## Ba3 Ge5 Ni4 Pt3 Sc1 (space group P4̄m2, No. 115)
ML-r2SCAN results
plasma frequency: 3.53 eV

## (001) Ca3 Cu1 Pd2 surface (space group Pnma, No. 62)
ML-r2SCAN results
surface energy per unit area: 0.76 J m⁻²